Estimated by a model fitted to DFT

Task: estimate the ML-r2SCAN+rVV10 result for a V2GaC(0001) (P63/mmc)/Pd2B(010) (Pnnm) junction.
Answer: work of separation 4 J/m2

Q: What does ML-r2SCAN+rVV10 give for a Ge(100) (Fd-3m)/Rb2S(111) (Fm-3m) junction?
A: The work of separation is 0.5 J/m2.

Q: What does ML-r2SCAN+rVV10 give for a Zr3AlN(010) (Cmcm)/Mg3Sb2(10-11) (P-3m1) junction (remark: this method failed a lab check: work of separation)?
A: The work of separation is 2.2 J/m2.

Task: estimate the ML-r2SCAN+rVV10 result for a WN(0001) (P-6m2)/PaAs(100) (Fm-3m) junction.
Answer: work of separation 4 J/m2

Task: estimate the ML-r2SCAN+rVV10 result for a Cs(110) (Im-3m)/Mo5Si3(101) (I4/mcm) junction.
Answer: work of separation 1 J/m2

Task: estimate the ML-r2SCAN+rVV10 result for an In2Ge2O7(110) (C2/m)/KPrO2(0001) (R-3m) junction.
Answer: work of separation 0.9 J/m2

Task: estimate the ML-r2SCAN+rVV10 result for a Pt(100) (Fm-3m)/Ta(110) (Im-3m) junction.
Answer: work of separation 6.8 J/m2

Task: estimate the ML-r2SCAN+rVV10 result for a Pt3Si(110) (C2/m)/PbTiO3(100) (P4mm) junction (remark: this method failed a lab check: work of separation).
Answer: work of separation 1.5 J/m2